formula  symmetry  functional  result
Sr₄PdPt₂  R3̄m, No. 166  ML-r2SCAN  cohesive energy 3.9 eV/atom
CuCdF₆  R3̄, No. 148  ML-r2SCAN  vibrational free energy (50 K) 49 meV/atom
Ca4MgRh3O12  Im-3m  ML-r2SCAN  lowest plasmon 2 eV
HfZr₂H₆Se₃  P2₁, No. 4  ML-r2SCAN+SOC  r2SCAN gap with the coupling 1.2 eV
Cd₂Be₃Se₄S  P2₁, No. 4  ML-r2SCAN+rVV10 shifted to the HSE06 gap  onset of direct absorption at 1 per μm 3.4 eV
AgScMo₂O₈ (0001) surface  P3̄m1, No. 164  ML-r2SCAN  estimated gap at face 3.2 eV
Ca₂AgCu  P4/mmm, No. 123  ML-r2SCAN  reflectance (dip in reflectance) 53 %
Ag₉Ge₂O₈Br  C2/m, No. 12  ML-r2SCAN  resistivity times mean free path along best axis 488 ×10⁻¹⁶ Ω m²
C₁₀H₁₂N₄O  P2/c, No. 13  ML-r2SCAN+rVV10  estimated least direct gap 2.8 eV
Ca2InSbSe5  Cmc21  ML-r2SCAN+rVV10  vibrational free energy (298 K) -46 meV/atom
Mg₂Sc₄Sn₂Ir₈Pd₃  P4/mmm, No. 123  ML-r2SCAN  permittivity at 633 nm (ε1) -3
Zr2Pt9In  P4/mmm  ML-r2SCAN  interband ε2 (2 eV) 38
YRhPt  Imma, No. 74  ML-r2SCAN  transverse sound speed 2.5 km/s
ScTi2CuPd5Rh2  Fdd2  ML-r2SCAN  colour CIELAB (L*) 80
ZrSc₂Fe₂Pt₂Rh₅  P4/mbm, No. 127  ML-r2SCAN  rms Fermi velocity 4.0 ×10⁵ m/s
PdPtSe₄  C2/m, No. 12  ML-r2SCAN+rVV10  density 8.3 g/cm³